Estimates, from a fitted model

For each compound: ML-estimated energy gap [electron-volts]; ML-estimated total thermal conductivity [W/(cm K)]; ML-estimated atomic volume [Å³/atom]; ML-estimated modulus of compression [GPa]
Bi6.85Sb0.15O5F11: 4.1 0.0079 14.93 60
CsCe2ZnO4: 2.8 0.0143 18.33 70
BBaF2FeO3: 2.7 0.0386 12.63 78
HgCr2S3.92O0.08: 1.4 0.0225 18.93 90
Cs2.7Na0.3Sb: 1.2 0.00391 46.5 13
K2AgBi3Se6: 0.74 0.00493 28.9 37
RbIBr2O2: 3.1 0.00481 26.6 13
B0.85Br0.15N: 4.7 0.178 11.77 59
MgZr0.1Ti0.9O3: 3.9 0.0436 10.24 170
Te0.71S0.29: 1.0 0.0138 30.1 18
Eu4Pd(SO3)4: 2.2 0.0329 13.96 77
CuCdAlSe3: 2.1 0.0142 23.5 64
Rb2Mn3Sn2S8: 2.0 0.0133 26.7 25
Sm3AlBi3P7O28: 4.5 0.0167 13.05 90
Al2GeSe: 1.8 0.114 23.5 63
Ge0.05K2O10Si3.95Zn (#19): 6.5 0.0195 14.44 48